ML-HSE06 predicts that a-Al2O3-SiO2-MgO (molar ratio 30.7:41.8:27.5) (remark: a learned potential made the glass) has an estimated band gap including tail states of 5.3 eV.